These calculated values have been blurred a little, so none is exact

Crystal, Case, Method, Result
wurtzite AlN, Y_Al-H_i complex, approximate HSE06, binding energy in the neutral charge state -0.11 eV
bulk hexagonal BN, Mg on B's site next to N on B's site, approximate HSE06, neutral complex dissociation energy 2.15 eV